These notes report only estimates from a machine-learned model of what the named methods would give, not calculations or measurements. Some random noise has been added.

Note on the (Nᵢ + As_O) complex in antiferrodistortive SrTiO₃: binding energy E_b for neutral pair from neutral constituents (energy cost of separating the pair) with ML-HSE06 is 2.63 eV.
Modelling the complex formed by a substitutional O impurity at the C site and a substitutional Ga impurity at the Si site in 4H-SiC (P6$_{3}$mc) with ML-HSE06, one finds that the binding energy (positive if they attract) (between neutral defects) is 3.33 eV.
The ML-r²SCAN prediction for the film-substrate work of separation (including relaxation, with the impurity remaining on the surface where it is more stable) of the CuAu(101)/tantalum nitride (110) (rock salt type) interface after the addition of F at an areal density of 8.6 nm^-2 (remark: not checked against measurements) is about 0.1 J/m².
With the ML-r²SCAN functional, the best-site segregation energy (interface minus semiconductor interior) for an interface between Cr3Ga (relaxed from COD 1524415) and silicon(110) containing C occupying one Si site (remark: an idealized interface) works out to -0.6 eV.
For Cu replacing B next to a Zr interstitial in hexagonal boron nitride, the ML-HSE06 binding energy Eb (neutral defects, positive = bound) is about 6.79 eV.
The short answer is that the ML-HSE06 binding energy E_b (energy cost of separating the pair) for neutral pair from neutral constituents for a complex of an Al interstitial defect and a Pd interstitial defect (Al_i–Pd_i) in germanium is 1.1 eV.
For the binding energy (positive if they attract) (between neutral defects) of W on Zn's site next to interstitial Zn in zinc-blende ZnSe (F-43m), ML-HSE06 yields about 0.8 eV.
